Estimates for ideal, clean interfaces

Calculations on orthorhombic TiSi(001)/orthorhombic K2Se3(110) with ML-estimated r2SCAN+rVV10 (remark: this method failed a lab check: work of separation) yield an ideal work of separation (W_sep) of 1.4 J/m2.
With ML-estimated r2SCAN+rVV10, we obtain for CaCu5-type ThIr5(0001)/hexagonal FeSn(0001) an ideal work of separation (W_sep) of 4.9 J/m2.
With ML-estimated r2SCAN+rVV10, we obtain for hexagonal Ti2InN(0001)/hexagonal MoTe2(0001) (remark: this method failed a lab check: work of separation) an ideal work of separation (W_sep) of 1.9 J/m2.
Calculations on TiSi2(111) (Fddd)/orthorhombic ScGe2(010) with ML-estimated r2SCAN+rVV10 yield an ideal work of separation (W_sep) of 2.3 J/m2.
With ML-estimated r2SCAN+rVV10, we obtain for hexagonal Ti5Si3(0001)/cubic ThN(111) an ideal work of separation (W_sep) of 2.9 J/m2.
With ML-estimated r2SCAN+rVV10, we obtain for Sr(001) on TaSi2(11−21) (C40 structure) (remark: this method has passed no lab check, and failed one on pairs that react) a separation work of 1.6 J/m2.
Calculations on hexagonal MoC(10-10)/orthorhombic YAlO3(001) with ML-estimated r2SCAN+rVV10 (remark: this method failed a lab check: work of separation) yield an ideal work of separation (W_sep) of 1.4 J/m2.
With ML-estimated r2SCAN+rVV10, we obtain for bcc Nb(100)/cubic InAs(100) (remark: this method failed a lab check: work of separation) an ideal work of separation (W_sep) of 3.1 J/m2.
With ML-estimated r2SCAN+rVV10, we obtain for hexagonal NbSe2(0001)/tetragonal K2PtCl4(001) (remark: this method failed a lab check: work of separation) an ideal work of separation (W_sep) of 0.2 J/m2.
Calculations on cubic LaZn(110)/hexagonal La(0001) with ML-estimated r2SCAN+rVV10 yield an ideal work of separation (W_sep) of 1.7 J/m2.
Calculations on cubic ScPd3(110)/hexagonal Tb(10-10) with ML-estimated r2SCAN+rVV10 yield an ideal work of separation (W_sep) of 3.7 J/m2.
Calculations on hexagonal Zr(10-11)/orthorhombic SrGa2Te4(110) with ML-estimated r2SCAN+rVV10 (remark: this method failed a lab check: work of separation) yield an ideal work of separation (W_sep) of 2.5 J/m2.
With ML-estimated r2SCAN+rVV10, we obtain for the Si-ended La2SiO5(010)–Cr(110) interface (remark: this method failed a lab check: a work of adhesion's change between two substrates) a separation work of 1.2 J/m2.
With ML-estimated r2SCAN+rVV10, we obtain for β-W(110)/tetragonal NbPd3(101) an ideal work of separation (W_sep) of 5.7 J/m2.
Calculations on orthorhombic IrGe(001)/oP10-CrB4(100) with ML-estimated r2SCAN+rVV10 yield an ideal work of separation (W_sep) of 3.9 J/m2.
With ML-estimated r2SCAN+rVV10, we obtain for bcc W(100)/orthorhombic Ag3Sn(100) an ideal work of separation (W_sep) of 3.2 J/m2.